# Properties predicted by machine learning for real and hypothetical materials (not calculations)

Calculations on YIn2Bi in P4/mmm with ML-r2SCAN+rVV10 yield a predicted electronic band gap Eg with SOC included of 0.0 eV.
With ML-HSE, we obtain for BiMo₂S₄Cl₃ in P312, No. 149 a predicted electronic band gap Eg with SOC included of 1.3 eV.
Calculations on Zr₅Ga₃C in P6₃/mcm, No. 193 with ML-r²SCAN yield a predicted electronic band gap Eg with SOC included of 0.0 eV.
With ML-r²SCAN, we obtain for YAgAl in P6̄m2, No. 187 a predicted electronic band gap Eg with SOC included of 0.0 eV.
With ML-HSE, we obtain for RaSH in R3m, No. 160 a predicted electronic band gap Eg with SOC included of 3.6 eV.
Calculations on BiInV₂O₈ in P3̄m1, No. 164 with ML-r²SCAN yield a predicted electronic band gap Eg with SOC included of 2.8 eV.
Calculations on La₃In₃Pd₈Au₄ in Pmmn, No. 59 with ML-r²SCAN yield a predicted electronic band gap Eg with SOC included of 0.0 eV.
Calculations on Y₅Ta₆Sn in Immm, No. 71 with ML-r²SCAN yield a predicted electronic band gap Eg with SOC included of 0.0 eV.
Calculations on CaAgBr3 in C2/m with ML-HSE yield a predicted electronic band gap Eg with SOC included of 4.0 eV.
Calculations on Mg4SnS6 in Cc with ML-HSE yield a predicted electronic band gap Eg with SOC included of 3.3 eV.
With ML-r²SCAN, we obtain for Mg₂CuAu₅ in Pbam, No. 55 a predicted electronic band gap Eg with SOC included of 0.0 eV.
Calculations on MgSnSiO₅ in C2/c, No. 15 with ML-r²SCAN yield a predicted electronic band gap Eg with SOC included of 3.8 eV.
Calculations on PaHTeF in R3m, No. 160 with ML-r2SCAN+rVV10 yield a predicted electronic band gap Eg with SOC included of 0.1 eV.
Calculations on Co₂Ga₃Sb(VO₄)₆ in P1, No. 1 with ML-HSE yield a predicted electronic band gap Eg with SOC included of 3.3 eV.
With ML-r²SCAN, we obtain for HfTiNi in Cmcm, No. 63 a predicted electronic band gap Eg with SOC included of 0.0 eV.
With ML-r²SCAN, we obtain for Ag₆ZrF₁₂ in R3̄, No. 148 a predicted electronic band gap Eg with SOC included of 0.0 eV.
Calculations on Ba₄Ta₂Au in C2/m, No. 12 with ML-r²SCAN yield a predicted electronic band gap Eg with SOC included of 0.0 eV.
Calculations on CsH₁₆Br₄N₁₆O in P1̄, No. 2 with ML-HSE yield a predicted electronic band gap Eg with SOC included of 2.6 eV.
Calculations on GeCr₂ in Pa3̄, No. 205 with ML-HSE yield a predicted electronic band gap Eg with SOC included of 0.1 eV.
With ML-HSE, we obtain for Y4SiSeS2 in P2/m a predicted electronic band gap Eg with SOC included of 0.0 eV.
Calculations on C₃H₇O₂N in P1̄, No. 2 with ML-r2SCAN+rVV10 yield a predicted electronic band gap Eg with SOC included of 5.8 eV.
With ML-r²SCAN, we obtain for Ca₂Pt₄SbAs₃ in P4̄m2, No. 115 a predicted electronic band gap Eg with SOC included of 0.0 eV.
Calculations on AgCuReBr₆ in R3, No. 146 with ML-HSE yield a predicted electronic band gap Eg with SOC included of 1.8 eV.
Calculations on Mg2AlFe3Pd18Pt3 in Cm with ML-r²SCAN yield a predicted electronic band gap Eg with SOC included of 0.0 eV.
With ML-r2SCAN+U, we obtain for KTi₇SiO₁₆ in I4/m, No. 87 a predicted electronic band gap Eg with SOC included of 0.2 eV.
Calculations on MnGaTaO6 in P42nm with ML-HSE yield a predicted electronic band gap Eg with SOC included of 2.7 eV.
With ML-HSE, we obtain for Sr₂OSe in Cmc2₁, No. 36 a predicted electronic band gap Eg with SOC included of 3.1 eV.
Calculations on SrB₂Se₄ in Cccm, No. 66 with ML-HSE yield a predicted electronic band gap Eg with SOC included of 2.5 eV.
Calculations on Rb4Y2O5 in Cm with ML-HSE yield a predicted electronic band gap Eg with SOC included of 3.7 eV.
Calculations on Ag₃SnH₄Cl₄ in P2₁/c, No. 14 with ML-HSE yield a predicted electronic band gap Eg with SOC included of 3.0 eV.
With ML-r²SCAN, we obtain for Zr3Zn17InCo14Pd in Amm2 a predicted electronic band gap Eg with SOC included of 0.0 eV.
With ML-r²SCAN, we obtain for ZnSbAuIn in F-43m a predicted electronic band gap Eg with SOC included of 0.0 eV.